Estimates for ideal, clean interfaces

| compound | theory | remark | work of separation per unit area [J/m2] |
|---|---|---|---|
| Co2MnSi(111) (Fm-3m) on KPrTe2(0001) (R-3m) | ML-estimated r2SCAN+rVV10 | this method failed a lab check: work of separation | 0.59 |
| Au(100) (Fm-3m) on Hf2Si(101) (I4/mcm) | ML-estimated r2SCAN+rVV10 | - | 3.63 |
| P63/mmc Be(10-11) on P6/mmm NbB2(10-11) | ML-estimated r2SCAN+rVV10 | - | 3.23 |
| Ta2B(001) (I4/mcm) on Cu2SnTe3(010) (Imm2) | ML-estimated r2SCAN+rVV10 | - | 2.53 |